Estimated by a model fitted to DFT

* cubic yttria, magnesium–vacancy complex (Mg_Y–V_O): estimated HSE06 (remark: shallow levels aren't counted) trap level E_t − E_v (0/-) 4.72 eV
* 4H-silicon carbide, boron–gallium complex (B_Si–Ga_C): ML-predicted HSE06 (remark: shallow levels aren't counted) trap level E_t − E_v (+/0) 0.71 eV
* HfO2 in Pca21, F on O's site next to interstitial vanadium (V, which isn't a vacancy): surrogate HSE06 (remark: shallow levels aren't counted) trap level E_t − E_v (-/2-) 5.24 eV
* disilicon dinitride oxide (Si2N2O) in Cmc21, lithium–vacancy complex (Li_Si–V_O): ML-predicted HSE06 (remark: shallow levels aren't counted) trap level E_t − E_v (+/-) 1.6 eV
* aluminum arsenide (AlAs), cadmium–copper complex (Cd_Al–Cu_Al): surrogate HSE06 (remark: shallow levels aren't counted) trap level E_t − E_v (0/-) 0.11 eV
* α-aluminum oxide in R-3c, lithium–nitrogen complex (Li_Al–N_O): ML-HSE06 (remark: shallow levels aren't counted) trap level E_t − E_v (3+/2+) 1.08 eV
* monoclinic zirconium dioxide, strontium–tungsten complex (Sr_Zr–W_Zr): surrogate HSE06 (remark: shallow levels aren't counted) trap level E_t − E_v (2+/0) 0.88 eV
* rutile tin dioxide, pair made of Re incorporated on the Sn sublattice and a Cr interstitial defect: ML-predicted HSE06 (remark: shallow levels aren't counted) trap level E_t − E_v (6+/5+) 0.72 eV
* hafnon (hafnium orthosilicate), iron–lanthanum complex (Fe_Hf–La_Hf): surrogate HSE06 (remark: shallow levels aren't counted) trap level E_t − E_v (+/0) 0.54 eV
* gallium(III) nitride (GaN), aluminum–tantalum complex (Al_Ga–Ta_Ga): estimated HSE06 (remark: shallow levels aren't counted) trap level E_t − E_v (+/0) 2.98 eV
* β-gallium(III) oxide, titanium–carbon complex (Ti_Ga–C_i): ML-predicted HSE06 (remark: shallow levels aren't counted) trap level E_t − E_v (2+/+) 2.61 eV
* rutile GeO2 in P42/mnm, F on O's site next to Mo on Ge's site: ML-HSE06 (remark: shallow levels aren't counted) trap level E_t − E_v (+/0) 3.71 eV
* magnesia (MgO), copper interstitial neighboring a vanadium interstitial: ML-HSE06 (remark: shallow levels aren't counted) trap level E_t − E_v (2+/+) 4.95 eV
* quartz (silicon dioxide) in P3221, hydrogen–sodium complex (H_i–Na_i): estimated HSE06 (remark: shallow levels aren't counted) trap level E_t − E_v (2+/0) 3.68 eV
* A-type lanthana, germanium–chromium complex (Ge_La–Cr_i): surrogate HSE06 (remark: shallow levels aren't counted) trap level E_t − E_v (2+/+) 3.1 eV
* cuprite copper(I) oxide, arsenic–vacancy complex (As_Cu–V_O): estimated HSE06 (remark: shallow levels aren't counted) trap level E_t − E_v (+/0) 1.07 eV
* zinc-blende boron nitride, magnesium–strontium complex (Mg_B–Sr_B): estimated HSE06 (remark: shallow levels aren't counted) trap level E_t − E_v (+/0) 0.5 eV
* bixbyite scandia, tungsten–zirconium complex (W_Sc–Zr_Sc): estimated HSE06 (remark: shallow levels aren't counted) trap level E_t − E_v (3+/2+) 2.8 eV
* aluminum nitride (AlN), chlorine–tungsten complex (Cl_N–W_Al): ML-estimated HSE06 (remark: shallow levels aren't counted) trap level E_t − E_v (+/0) 4.09 eV
* rhombohedral LAO in R-3c, phosphorus–strontium complex (P_La–Sr_La): ML-HSE06 (remark: shallow levels aren't counted) trap level E_t − E_v (3+/2+) 0.03 eV
* IGZO (InGaZnO4) in P2/m, hafnium–oxygen complex (Hf_Ga–O_i), ordered alloy structure: surrogate HSE06 (remark: shallow levels aren't counted) trap level E_t − E_v (2+/+) 0.29 eV
* ordered Hf0.5Zr0.5O2 in Pc, beryllium–indium complex (Be_Hf–In_Zr), ordered alloy structure: surrogate HSE06 (remark: shallow levels aren't counted) trap level E_t − E_v (-/3-) 1.7 eV
* 2H-molybdenum disulphide, tungsten–zinc complex (W_Mo–Zn_Mo): ML-HSE06 (remark: shallow levels aren't counted) trap level E_t − E_v (-/2-) 0.66 eV
* diamond-cubic Ge in Fd-3m, F on Ge's site next to a vacancy of Ge: surrogate HSE06 (remark: shallow levels aren't counted) trap level E_t − E_v (0/-) 0.21 eV